Surrogate-model predictions

| crystal | theory | work per unit area to separate the interface into two free surfaces [J/m2] |
|---|---|---|
| P6/mmm YGa2(0001) on P6/mmm ZrB2(10-11) | surrogate r2SCAN+rVV10 | 2.57 |
| P3121 IrGe4(0001) on Im-3m Ta(111) | surrogate r2SCAN+rVV10 | 4.27 |